Compound, Space group, Case, Functional, Remark, Result
BaMnB4, R-3, -, ML-DFT-r2SCAN, -, modulus of rigidity (G) 87 GPa
HgIn4Sb4Te, R3m, "point defect Ni_In, in the growth regime where the defect forms most readily", ML-r2SCAN+rVV10 with HSE06 band edges, further charges may be stable, formation energy for E_F in the middle of the band gap 1.90 eV
CaSc2VAg2Te6, P-1, -, ML-r2SCAN+rVV10, -, estimated band gap 0.60 eV
ordered NiSn0.75Si0.25(102) surface, P21/m, -, ML-DFT-r2SCAN, -, r²SCAN adsorption energy of H -0.55 eV
Mn4Sb3RuPb8O32, P1, "neutral point defect V_O, O-rich conditions", ML-DFT-r2SCAN, -, E_f 0.76 eV
"amorphous germanium-tellurium-selenium (8 at.% Ge, 41 at.% Te and 51 at.% Se)", -, -, ML-r2SCAN+rVV10, a learned potential made the glass, E-modulus 16.3 GPa
R-3m Sr3P2O8(0001) on I-4 ZnAl2Te4(100), -, -, ML-r2SCAN+rVV10 with HSE06 band edges, -, valence-band offset (Sr3P2O8 minus ZnAl2Te4) 0.47 eV
LaNbGa3(10-10) surface, P63/mmc, -, ML-DFT-r2SCAN, -, surface energy 1.31 J m⁻²
Sr7SnN6, Pbcn, -, ML-DFT-r2SCAN, -, ΔH_f -0.71 eV per atom
GeCdTe2, R3m, "Ge migration by the vacancy mechanism, charge: 2, path: the easiest", ML-HSE06 on a learned potential's paths, -, migration energy 1.14 eV
CaBe2Sb2, P-3m1, point defect Sb_i, ML-DFT-HSE06, further charges may be stable, (0/-) thermodynamic transition level above the valence band edge 0.27 eV
"AgV/amorphous HfO2, with 4.5 O/nm² at the interface", -, -, ML-DFT-r2SCAN, a learned potential made the glass; this method failed a lab check, WF_eff 4.30 eV
junction between Cd0.25Mg0.75S0.9375Se0.0625 and ZnSe on GaAs(001), -, -, ML-HSE06 with spin–orbit coupling, this method failed a lab check, conduction-band offset (ZnSe minus Cd0.25Mg0.75S0.9375Se0.0625) -0.11 eV
Ag5PSe6, C2/m, -, ML-DFT-r2SCAN, -, Drude plasma frequency 3.05 eV
CuFe2GeC2O4F12(10-1) surface, C2/c, -, ML-r2SCAN+rVV10, -, ionization energy 8.46 eV
ZnSeO3(101) surface, Pnma, -, ML-DFT-r2SCAN, -, surface energy 0.39 J m⁻²
interface between Cd and ZnTe(110), -, -, ML-DFT-r2SCAN, -, interfacial energy σ 0.26 J m⁻²
V12Zn3Cu10O37, I4/mmm, -, ML-r2SCAN+U, -, estimated band gap 0.17 eV
Rb2Se, Fm-3m, point defect V_Rb, ML-r2SCAN+rVV10 with HSE06 band edges, further charges may be stable, (0/-) thermodynamic transition level above the valence band edge 1.18 eV
Ti13Nb4O4Rb15(0001) surface, P-3m1, -, ML-RPBE, -, ΔE_H (RPBE) -0.25 eV
RaInON, Pca21, -, ML-DFT-r2SCAN, without LO-TO splitting, ω_max(Γ) 596 cm⁻¹
GaAs/Si0.75Ge0.25 on Si0.25Sn0.75(001), -, -, ML-HSE06 with spin–orbit coupling, this method failed a lab check, valence-band offset (GaAs minus Si0.75Ge0.25) -0.08 eV
Mn13Ge2, P-1, "neutral point defect V_Ge, Ge-rich conditions", ML-DFT-r2SCAN, -, E_f 1.96 eV
AgGeScO3, P63, -, ML-DFT-HSE06, -, high-frequency dielectric constant 4.83